Values estimated by a neural network for known or invented materials:

With ML-HSE06+SOC, we obtain for the In$_{0.5}$Ga$_{0.5}$P/In$_{0.5625}$Al$_{0.375}$Ga$_{0.0625}$As$_{0.75}$P$_{0.25}$ heterojunction, strained to In$_{0.375}$Ga$_{0.625}$As (001) a predicted bandgap of In$_{0.5625}$Al$_{0.375}$Ga$_{0.0625}$As$_{0.75}$P$_{0.25}$ of 1.44 eV.
Calculations on KBi(SO$_{4}$)I$_{2}$ (space group P2$_{1}$2$_{1}$2$_{1}$) with ML-r²SCAN shifted to the HSE06 gap+SOC yield a direct absorption edge (α = 1 μm⁻¹) of 2.97 eV.
With ML-r²SCAN+rVV10 and r²SCAN, we obtain for Sr$_{2}$CaAl$_{2}$As$_{4}$ (space group C2/m) a highest longitudinal-optic (LO) polar mode frequency of 395 cm⁻¹.
With ML-r²SCAN with HSE06 band edges, we obtain for a NiSb$_{2}$/AlN(0001) Schottky junction (remark: this method failed a lab check) a p-type barrier height of 3.31 eV.
With ML-r2SCAN, we obtain for Ba3Sr3Mg2Ni2O10 (space group P-1) a phonon cut-off frequency ν$_{max}$ of 691 cm⁻¹.
With ML-r²SCAN+U+rVV10, we obtain for CsKCoBr$_{4}$ (space group P2$_{1}$/m) a separation between the lowest conduction band and the next one of the same spin of 0.01 eV.
With ML-r2SCAN, we obtain for Ni6CuSb (space group P-6m2) a maximum spin moment within an atomic sphere of 0.47 μB.
Calculations on Sr$_{2}$NiPt (space group Amm2) with ML-r2SCAN yield a hyperbolic bandwidth of 0.000 eV.
With ML-r²SCAN+rVV10, we obtain for La4Al8SiTe7As4 (space group P-3m1) an interband contribution to ε$_{2}$ at 5 eV of 10.9.
With ML-r2SCAN, we obtain for Y$_{3}$Ir$_{2}$Pd$_{2}$Ga$_{4}$ (space group P$\bar{3}$m1) (remark: probably metallic, and in good metals electrons carry most of the heat) a κ$_{L}$,min of 0.621 W/m·K.
With ML-r2SCAN, we obtain for Mn$_{4}$Cu$_{2}$Ga$_{2}$N (space group P4/mmm) a Poisson's ratio of 0.265.
With ML-r2SCAN, we obtain for Al2SnO4Cl2 (space group Pnma) (at 300 K) a lattice thermal diffusivity (D$_{lat}$) of 3.37 mm²/s.
With ML-r2SCAN, we obtain for CaBaSi4 (space group Imm2) a lowest plasma frequency ω$_{p}$ of 1.91 eV.
Calculations on Li2MnAs2O7 (space group P21/c) with ML-r²SCAN+U yield a Poisson's ratio of 0.282.
Calculations on YNb$_{8}$Al$_{4}$In$_{2}$Au$_{6}$ (space group R$\bar{3}$m) with ML-r2SCAN yield an elastic tensor component C$_{11}$ of 235 GPa.
Calculations on AgBiO$_{2}$ (space group P6$_{3}$/mmc) with ML-GW (G0W0 from r²SCAN) yield a predicted minimum direct energy gap of 2.94 eV.
With ML-r²SCAN shifted to the HSE06 gap, we obtain for I$_{2}$SeCaF$_{2}$ (space group P4mm) a refractive index perpendicular to the c axis at 589 nm of 2.68.
With ML-r2SCAN, we obtain for Rb$_{3}$P$_{6}$N$_{11}$ (space group P4$_{1}$32) (temperature: 300 K) a ρc_v of 1.69 MJ/(m³ K).
Calculations on PdPtAl (space group P2$_{1}$/m) with ML-r2SCAN yield a reflectance trough wavelength of 540 nm.
With ML-r2SCAN, we obtain for La$_{8}$CAs$_{4}$Se$_{3}$ (space group R$\bar{3}$m) a solar absorptance α$_{s}$ (opaque) of 69.3 %.
Calculations on Ba$_{3}$PdCd$_{3}$ (space group C2/m) with ML-r2SCAN yield an interband contribution to ε$_{2}$ at 2 eV of 10.0.
Calculations on Ba$_{2}$Mn$_{5}$Sn$_{4}$P$_{8}$O$_{33}$ (space group P$\bar{1}$) with ML-r²SCAN+U yield a valence-band separation E$_{v1}$ − E$_{v2}$ within the VBM spin channel of 0.046 eV.
With ML-r2SCAN, we obtain for SrPdPtMg$_{5}$ (space group Imm2) an elastic tensor component C$_{11}$ of 74 GPa.
Calculations on Pd$_{2}$ZrFe$_{4}$As$_{4}$ (space group Pm) with ML-r2SCAN yield a DOS(E$_{F}$) (with SOC) of 0.300 per eV per atom.